Surrogate-model predictions

Task: estimate the surrogate HSE06 result for the 1NN complex of a single Sr atom replacing Si with substitutional Zn on the Hf site in hafnon (HfSiO4) (remark: shallow levels aren't counted).
Answer: thermodynamic -1/-2 level above the valence band 1.69 eV